Estimated by a model fitted to DFT

Q: What does surrogate HSE06 give for copper substituting for aluminum next to gallium on the lanthanum site in rhombohedral LaAlO3 (R-3c)?
A: The binding energy associated with Cu_Al(-2) + Ga_La(0) → Cu_Al–Ga_La(-2) is 0.41 eV.

Q: What does ML-predicted HSE06 give for fluorine replacing a selenium atom beside bromine at a selenium site in 2H-WSe2?
A: The energy lowering upon pairing, Br_Se(+1) + F_Se(+1) → Br_Se–F_Se(+2) is -0.17 eV.

Task: estimate the ML-HSE06 result for a nearest-neighbor pair of magnesium on the tin site and an aluminum atom occupying a tin site in α-SnO.
Answer: neutral complex dissociation energy 0.09 eV

Task: estimate the ML-HSE06 result for Sb on the Mg site beside F substituting for O in MgO (Fm-3m).
Answer: energy released by the reaction F_O(+1) + Sb_Mg(+1) → F_O–Sb_Mg(+2) -0.11 eV

Task: estimate the ML-predicted HSE06 result for Mg on Hf's site next to Na on Hf's site in HfO2 (Pca21).
Answer: binding energy (positive if they attract) (Fermi level at the host's own trapped hole's level) 0.58 eV

Task: estimate the surrogate HSE06 result for the N interstitial as a nearest neighbour of the Si monovacancy in alpha-quartz SiO2 (P3221).
Answer: binding energy (positive if they attract) (v_Si(0) + N_i(+2) → v_Si–N_i(+2)) 4.36 eV

Q: What does estimated HSE06 give for beryllium replacing a gallium atom paired with silicon substituting for oxygen in β-Ga2O3?
A: The binding energy (positive if they attract) (between neutral defects) is 2.05 eV.

Q: What does ML-HSE06 give for a nearest-neighbor pair of Ge in place of one Zn atom and a C atom occupying an O site in wurtzite ZnO?
A: The binding energy, neutral complex from neutral partners is 2.61 eV.

Q: What does ML-estimated HSE06 give for a nearest-neighbor pair of substitutional P on the Si sublattice and substitutional B on the Ge sublattice in SiGe, ordered as zinc blende (the real alloy is random)?
A: The reaction energy gain for B_Ge(-1) + P_Si(+1) → B_Ge–P_Si(0) is 0.23 eV.

Q: What does surrogate HSE06 give for the nearest-neighbour pair of interstitial F and an empty Zr lattice site in monoclinic ZrO2?
A: The equilibrium binding energy at the conduction band's bottom is 0.09 eV.

Q: What does ML-HSE06 give for a nearest-neighbor pair of a Co atom at an interstitial site and Cd substituting for Ge in quartz-type GeO2?
A: The neutral complex dissociation energy is 6.5 eV.

Q: What does estimated HSE06 give for an extra Mn atom between lattice sites as a nearest neighbour of the C-on-S substitution in bulk 2H-MoS2?
A: The binding energy with the Fermi level at the valence band's top is 1.39 eV.

Q: What does ML-HSE06 give for Sc on Si's site next to Si on N's site in β-Si3N4?
A: The binding energy of the pair in charge state 0 is 0.47 eV.

Q: What does surrogate HSE06 give for an extra Na atom between lattice sites directly beside As at a site normally held by C in 4H-SiC?
A: The binding energy (Fermi level at the conduction band's bottom) is 0.06 eV.

Q: What does ML-estimated HSE06 give for P substituting for N paired with a Fe_i interstitial in wurtzite AlN (P63mc)?
A: The binding energy of the neutral pair is 0.3 eV.

Q: What does surrogate HSE06 give for one In atom in place of a host Zr atom adjacent to a single Al atom replacing Hf in HfZrO4 (Pc) (an ordered alloy)?
A: The charge-conserving binding energy for Al_Hf(0) + In_Zr(0) → Al_Hf–In_Zr(0) is 1.2 eV.